Within ML-r2SCAN+rVV10, bilayer CoC2N2Se2 (remark: this method failed a lab check) is found to have a work of separation of 0.225 J/m².
Within ML-r2SCAN+rVV10, BL Bi2S3 (SG #2) (remark: this method failed a lab check) is found to have a work of separation of 0.271 J/m².
Within ML-r2SCAN+rVV10, bilayer Re2TlS3 (remark: this method failed a lab check) is found to have a work of separation of 0.396 J/m².
bilayer ScPS4 was studied in ML-r2SCAN+rVV10 (remark: this method failed a lab check), where its work of separation equals 0.229 J/m².
Within ML-r2SCAN+rVV10, bilayer NbCoTe4 (remark: this method failed a lab check) is found to have a work of separation of 0.365 J/m².
Within ML-r2SCAN+rVV10, bilayer Bi3Te4 (remark: this method failed a lab check) is found to have a work of separation of 0.332 J/m².
bilayer OCl2 was studied in ML-r2SCAN+rVV10 (remark: this method failed a lab check), where its work of separation equals 0.186 J/m².
Within ML-r2SCAN+rVV10, bilayer TiNiS3 (remark: this method failed a lab check) is found to have a work of separation of 0.353 J/m².